Estimates for ideal, clean interfaces

## tetragonal CuAl2 (110)/hexagonal AuSn (0001) junction
ML-r2SCAN+rVV10 results
work per unit area to separate the interface into two free surfaces: 2.6 J/m^2

## Zn (0001)/Sr-terminated SrHfO3 (010) stack
ML-r2SCAN+rVV10 results
remark: this method failed a lab check: a work of adhesion's change between two substrates
reversible work per unit area to separate the interface into two free surfaces: 0.9 J/m^2